# Surrogate-model predictions for materials that may not exist

AlZrSbO6 (space group P42nm) by ML-DFT-r2SCAN => vibrational free energy (600 K) -17 meV/atom
melt-quenched amorphous Bi–Te–Se (38 at.% Bi, 47 at.% Te and 15 at.% Se) by ML-r2SCAN+rVV10 (remark: a learned potential made the glass) => mean bond length 2.843 Å
Y2RhSn (space group P21/m) by ML-DFT-r2SCAN => lowest plasma frequency 1.82 eV
ZnBaTe2O7 (space group Ama2), 300 K by ML-DFT-r2SCAN => tunnelling percent of conductivity 10.3
Y9Sc3As10S2 (space group C2/m) by ML-r2SCAN+rVV10 => elastic constant (C44) 64.4 GPa
PtCoZn2 (space group P4/mmm) by ML-DFT-r2SCAN => reflectance (550 nm) 59.1 %
Ni9InBi2 (space group P4/mmm) by ML-DFT-r2SCAN => resistivity times mean free path along best axis 20.1 ×10⁻¹⁶ Ω m²
Co2FeNb2Sb6 (space group P-43m) by ML-DFT-r2SCAN => transverse sound speed 2.70 km/s
ordered Ga0.75Al0.25Ag (space group R-3m) by ML-DFT-r2SCAN => lowest plasma frequency 7.57 eV
Mg3HgSe4 (space group P-43m), at 300 K by ML-r2SCAN+rVV10 => median lifetime (heat carriers) 10.1 ps
Cd2Be2Lu6Ra3Se16 (space group P1) by ML-r2SCAN+rVV10 and r2SCAN => hole polaron mass 0.98 m_e
Ag4HfBa2P3 (space group P-4m2) by ML-DFT-r2SCAN => mean interband ε2 from 800 to 2500 nm 10.8